Estimated by a model fitted to DFT

cubic sodium chloride (100) on top of orthorhombic ruthenium diarsenide (101) by surrogate r2SCAN+rVV10 => work of separation 0.36 J/m²
zirconium nitride (110) with a Pt₃Sn(111) overlayer by surrogate r2SCAN+rVV10 (remark: this method has passed no lab check, and failed one on pairs that react) => work of separation 3.38 J/m²
Pnma IrGe(001) on Pnma IrSi(011) by surrogate r2SCAN+rVV10 => work of separation 3.76 J/m²
Pm-3m MgPd(110) on P42/nmc HfO2(100) by surrogate r2SCAN+rVV10 (remark: this method failed a lab check: work of separation) => work of separation 1.33 J/m²
Pm-3m ScPd3(110) on Pnma GeSe(001) by surrogate r2SCAN+rVV10 (remark: this method failed a lab check: work of separation) => work of separation 2.42 J/m²
Fm-3m Cs2TeBr6(111) on P-3m1 BaMg2P2(0001) by surrogate r2SCAN+rVV10 => work of separation 0.42 J/m²
hexagonal PtSn(101̄0) on top of cubic sodium sulfide (110) by surrogate r2SCAN+rVV10 (remark: this method failed a lab check: work of separation) => work of separation 0.78 J/m²
tetragonal iron palladium (001) on top of cubic beryllium sulfide (100) by surrogate r2SCAN+rVV10 (remark: this method failed a lab check: work of separation) => work of separation 2.03 J/m²
trigonal platinum diselenide (0001) on top of cubic rubidium bromide (100) by surrogate r2SCAN+rVV10 (remark: this method failed a lab check: work of separation) => work of separation 0.25 J/m²
orthorhombic nickel monosilicide (001) on top of hexagonal zirconium diboride (0001) by surrogate r2SCAN+rVV10 => work of separation 4.23 J/m²
orthorhombic scandium(III) selenide (001) on top of cubic rubidium calcium fluoride (110) by surrogate r2SCAN+rVV10 => work of separation 1.1 J/m²
cubic gallium antimonide (100) on top of cubic silver phosphate (100) by surrogate r2SCAN+rVV10 => work of separation 1.33 J/m²
B-ended zirconium diboride (0001) with an yttrium(0001) overlayer by surrogate r2SCAN+rVV10 (remark: this method has passed no lab check, and failed one on pairs that react) => work of separation 5.33 J/m²
rhombohedral KNdTe₂(101̄4) on top of tetragonal nickel fluoride (110) by surrogate r2SCAN+rVV10 => work of separation 0.61 J/m²
hcp thallium(101̄1) on top of monoclinic Nb₆C₅(111̄) by surrogate r2SCAN+rVV10 => work of separation 1.91 J/m²
cubic calcium(100) on top of orthorhombic RuGa₂(001) by surrogate r2SCAN+rVV10 (remark: this method failed a lab check: work of separation) => work of separation 2.12 J/m²
MoSi2-type TaNi₂(001) on top of cubic LaCd(110) by surrogate r2SCAN+rVV10 => work of separation 3.19 J/m²
hexagonal ruthenium(0001) on top of orthorhombic Nb₂B₃(111) by surrogate r2SCAN+rVV10 => work of separation 4.49 J/m²
NaTl-type LiGa(100) on top of cubic TiIr₃(100) by surrogate r2SCAN+rVV10 => work of separation 3.84 J/m²
cubic yttrium monoselenide (100) on top of tetragonal Hf₃Ge₂(100) by surrogate r2SCAN+rVV10 => work of separation 1.51 J/m²
cubic scandium monoselenide (100) on top of cubic lithium antimonide (110) by surrogate r2SCAN+rVV10 (remark: this method failed a lab check: work of separation) => work of separation 0.61 J/m²
TaN-ended ε-TaN-type tantalum nitride (0001) with a cadmium(0001) overlayer by surrogate r2SCAN+rVV10 (remark: this method has passed no lab check, and failed one on pairs that react) => work of separation 1.23 J/m²
orthorhombic Cu₃Sn(001) on top of cubic lanthanum monoselenide (100) by surrogate r2SCAN+rVV10 => work of separation 1.49 J/m²
L10 NbIr(100) on top of tetragonal barium ditelluride (101) by surrogate r2SCAN+rVV10 (remark: this method failed a lab check: work of separation) => work of separation 2.42 J/m²
P6222 TaGe2(0001) on P63/mmc Ti3Al(0001) by surrogate r2SCAN+rVV10 => work of separation 4.48 J/m²
fcc gold(111) on top of bcc potassium(111) by surrogate r2SCAN+rVV10 => work of separation 1.36 J/m²
Mg(0001) on Ta-ended TaN(10−12) (tungsten carbide structure) by surrogate r2SCAN+rVV10 (remark: this method has passed no lab check, and failed one on pairs that react) => work of separation 2.43 J/m²
kagome CoSn(0001) on top of hexagonal aluminum nitride (0001)A by surrogate r2SCAN+rVV10 (remark: this method failed a lab check: work of separation) => work of separation 2.76 J/m²
Pnma TiSi(210) on Pm-3n W(100) by surrogate r2SCAN+rVV10 => work of separation 4.94 J/m²
P63/mmc Ti2GaC(0001) on Fd-3m NdMg2(100) by surrogate r2SCAN+rVV10 => work of separation 2.84 J/m²
cubic rubidium selenide (110) on top of orthorhombic lanthanum indate (100) by surrogate r2SCAN+rVV10 => work of separation 0.87 J/m²
δ-NbN(100) on top of orthorhombic dimolybdenum carbide (111) by surrogate r2SCAN+rVV10 => work of separation 3.23 J/m²